Estimated by a model fitted to DFT

Calculations on Mn occupying one Al site directly beside the Ti-on-Al substitution in alpha-Al2O3 with ML-HSE06 yield an equilibrium binding energy at the conduction band's bottom of -0.45 eV.
With ML-HSE06, we obtain for the F_i-Li_i complex in diamond cubic Si (space group Fd-3m) a binding energy (positive if they attract) (Fermi level at the valence band's top) of -0.14 eV.
With ML-HSE06, we obtain for substitutional Ca on the Zr site adjacent to the Na interstitial in monoclinic ZrO2 (space group P21/c) a binding energy (positive if they attract) (Ca_Zr(-2) + Na_i(+1) → Ca_Zr–Na_i(-1)) of 0.67 eV.
Calculations on the Ag_Si-Ni_i complex in 3C-SiC (space group F-43m) with surrogate HSE06 yield a binding energy, neutral complex from neutral partners of 1.82 eV.
With estimated HSE06, we obtain for the Ge_Si-Sr_Si complex in α-quartz SiO2 (space group P3221) an energy gain upon Ge_Si(0) + Sr_Si(-2) → Ge_Si–Sr_Si(-2) of 0.05 eV.
With ML-estimated HSE06, we obtain for H on the Ge site paired with a Cu_i interstitial in SiGe, ordered as zinc blende (the real alloy is random) an energy lowering upon pairing, H_Ge(-1) + Cu_i(-1) → H_Ge–Cu_i(-2) of 1.34 eV.
With ML-HSE06, we obtain for Be on Hf's site next to Nb on Hf's site in monoclinic HfO2 a binding energy when E_F lies at the conduction band's bottom of -0.22 eV.
With estimated HSE06, we obtain for a vacancy on the boron site beside indium substituting for boron in BN (space group F-43m) a binding energy (positive if they attract) (In_B(0) + v_B(0) → In_B–v_B(0)) of 1.64 eV.
Calculations on substitutional P on the Zr site adjacent to the W-on-Hf substitution in Hf0.5Zr0.5O2 in hafnia's polar orthorhombic form, with Hf and Zr in alternate (001) planes with ML-estimated HSE06 yield a defect-pair binding energy for P_Zr(-1) + W_Hf(-1) → P_Zr–W_Hf(-2) of 0.33 eV.
Calculations on the Li_Zn-Y_In complex in crystalline InGaZnO4, with Ga and Zn ordered in rows with surrogate HSE06 yield a binding energy, neutral complex from neutral partners of 0.06 eV.
With surrogate HSE06, we obtain for a B_Ga substitution paired with a S atom occupying an As site in zinc-blende GaAs (space group F-43m) an energy released by the reaction B_Ga(0) + S_As(+1) → B_Ga–S_As(+1) of -0.27 eV.